These calculated values have been blurred a little, so none is exact

| Compound | Space group | System | Functional | Remark | Result |
|---|---|---|---|---|---|
| A-type La$_2$O$_3$ | - | nearest-neighbor v$_\text{O}$–v$_\text{O}$ pair | approximate HSE06 | - | binding energy (positive if they attract) (v_O(0) + v_O(+1) → v_O–v_O(+1)) -0.05 eV |
| HfO2 | Pca21 | Zr on Hf's site next to interstitial H | approximate HSE06 | - | binding energy (positive if they attract) (Zr_Hf(0) + H_i(-1) → Zr_Hf–H_i(-1)) -0.61 eV |
| cubic BAs | - | nearest-neighbor C$_\text{As}$–Si$_\text{As}$ pair | approximate HSE06 | - | binding energy (positive if they attract) (between neutral defects) -0.25 eV |
| ZnGaInO$_4$ | P2/m | nearest-neighbor Hf$_\text{In}$–Hf$_\text{In}$ pair, ordered arrangement of the alloy atoms | approximate HSE06 | - | binding energy (positive if they attract) (Fermi level at mid-gap) 0.12 eV |
| HfZrO4 | Pc | La on Hf's site next to W on Hf's site, an ordered alloy | approximate HSE06 | some electrons of La_Hf–W_Hf(-4) may be the host's own; some electrons of W_Hf(-3) may be the host's own | binding energy (positive if they attract) (La_Hf(-1) + W_Hf(-3) → La_Hf–W_Hf(-4)) 0.16 eV |
| 4H-SiC | - | nearest-neighbor C$_\text{Si}$–Sc$_\text{Si}$ pair | approximate HSE06 | - | binding energy (positive if they attract) (between neutral defects) 0.9 eV |
| diamond cubic Si | Fd-3m | As on Si's site next to Se on Si's site | approximate HSE06 | - | binding energy (positive if they attract) (between neutral defects) 1.06 eV |
| beta-Ga$_2$O$_3$ | - | nearest-neighbor S$_\text{O}$–Li$_\text{i}$ pair | approximate HSE06 | - | binding energy (positive if they attract) (between neutral defects) 0.18 eV |
| zinc-blende CdTe | F-43m | Ag on Cd's site next to interstitial H | approximate HSE06 | - | binding energy (positive if they attract) (between neutral defects) 1.76 eV |
| alpha-quartz SiO$_2$ | P3$_2$21 | nearest-neighbor Ga$_\text{Si}$–Ga$_\text{Si}$ pair | approximate HSE06 | - | binding energy (positive if they attract) (Fermi level at the conduction band's bottom) -1.45 eV |
| alpha-Al$_2$O$_3$ | - | nearest-neighbor Zr$_\text{Al}$–Zr$_\text{Al}$ pair | approximate HSE06 | - | binding energy (positive if they attract) (Zr_Al(0) + Zr_Al(0) → Zr_Al–Zr_Al(0)) 1.83 eV |
| wurtzite AlN | P6$_3$mc | nearest-neighbor Zr$_\text{Al}$–H$_\text{i}$ pair | approximate HSE06 | - | binding energy (positive if they attract) (Zr_Al(+1) + H_i(-1) → Zr_Al–H_i(0)) 1.39 eV |
| zinc-blende ZnS | F$\bar{4}$3m | nearest-neighbor v$_\text{Zn}$–H$_\text{i}$ pair | approximate HSE06 | the host may rearrange around v_Zn–H_i(+1) | binding energy (positive if they attract) (v_Zn(0) + H_i(+1) → v_Zn–H_i(+1)) 1.62 eV |
| wurtzite GaN | - | nearest-neighbor Cd$_\text{Ga}$–P$_\text{N}$ pair | approximate HSE06 | Cd_Ga–P_N can rearrange into a lower defect | binding energy (positive if they attract) (between neutral defects) 0.88 eV |
| monoclinic ZrO$_2$ | P2$_1$/c | nearest-neighbor C$_\text{O}$–C$_\text{O}$ pair | approximate HSE06 | C_O–C_O(+8) has rearranged away from the named sites; C_O–C_O(+8) may not be converged; the host may rearrange around C_O(+4); a level of C_O–C_O may be missing | binding energy (positive if they attract) (C_O(+4) + C_O(+4) → C_O–C_O(+8)) -0.51 eV |
| rutile SnO$_2$ | - | nearest-neighbor F$_\text{O}$–Ga$_\text{Sn}$ pair | approximate HSE06 | - | binding energy (positive if they attract) (F_O(+1) + Ga_Sn(0) → F_O–Ga_Sn(+1)) 0.57 eV |
| β-Si$_3$N$_4$ | - | nearest-neighbor Hf$_\text{Si}$–v$_\text{Si}$ pair | approximate HSE06 | the host may rearrange around Hf_Si–v_Si(-1); Hf_Si–v_Si can rearrange into a lower defect; v_Si can rearrange into a lower defect | binding energy (positive if they attract) (Hf_Si(0) + v_Si(-1) → Hf_Si–v_Si(-1)) 1.65 eV |
| diamond-cubic Ge | - | nearest-neighbor Sb$_\text{Ge}$–F$_\text{i}$ pair | approximate HSE06 | - | binding energy (positive if they attract) (Fermi level at mid-gap) 0.39 eV |
| HfSiO$_4$ | I4$_1$/amd | nearest-neighbor B$_\text{Si}$–P$_\text{Si}$ pair | approximate HSE06 | some electrons of B_Si–P_Si(-4) may be the host's own; B_Si–P_Si(-4) may not be converged; some electrons of P_Si(-5) may be the host's own; P_Si(-5) may not be converged | binding energy (positive if they attract) (Fermi level at the conduction band's bottom) -0.85 eV |
| diamond (C) | - | nearest-neighbor Al$_\text{C}$–v$_\text{C}$ pair | approximate HSE06 | - | binding energy (positive if they attract) (Al_C(0) + v_C(+1) → Al_C–v_C(+1)) 6.68 eV |
| rhombohedral perovskite AlLaO$_3$ | - | nearest-neighbor Mg$_\text{Al}$–N$_\text{O}$ pair | approximate HSE06 | - | binding energy (positive if they attract) (Mg_Al(-1) + N_O(-1) → Mg_Al–N_O(-2)) -0.68 eV |
| alpha-quartz GeO$_2$ | - | nearest-neighbor Si$_\text{Ge}$–H$_\text{i}$ pair | approximate HSE06 | - | binding energy (positive if they attract) (Fermi level at mid-gap) 0.02 eV |
| molybdenite (MoS$_2$) | P6$_3$/mmc | nearest-neighbor P$_\text{S}$–Se$_\text{S}$ pair | approximate HSE06 | P_S–Se_S(-1) has its parts in two layers | binding energy (positive if they attract) (Fermi level at the conduction band's bottom) 0.05 eV |
| C-type Y$_2$O$_3$ | - | nearest-neighbor F$_\text{O}$–v$_\text{Y}$ pair | approximate HSE06 | - | binding energy (positive if they attract) (F_O(+1) + v_Y(-3) → F_O–v_Y(-2)) 1.35 eV |